| Compound | Space group | Case | Method | Remark | Result |
|---|---|---|---|---|---|
| orthorhombic Na₂CdGeS₄ | Pmn2₁, No. 31 | - | ML-r²SCAN | - | εs 7.2 |
| orthorhombic Rb₅GeP₃ (011) surface | Pnma, No. 62 | from the bulk band edges | ML-HSE06 | - | E_vac − E_VBM 2.40 eV |
| crystalline W₃MoC₄ on an amorphous HfSiO₄ substrate | - | - | ML-r²SCAN | a learned potential made the glass; this method failed a lab check | Φm,eff 4.55 eV |
| a-Zr₀.₇₂Mg₀.₂₈O₀.₈₆N₀.₅₇₃ | - | - | ML-r²SCAN | a learned potential made the glass | static relative permittivity 24.5 |